Ca4As3 (space group Pbam, #55)
functional: ML-DFT-HSE06
predicted electronic band gap: 1.11 eV